Estimated by a model fitted to DFT

According to ML-predicted r2SCAN+rVV10, Pm-3m Ti3InN(100) on Pnma Ca2Ge(100) (remark: this method failed a lab check: work of separation) has an ideal work of separation of 2.14 J m-2.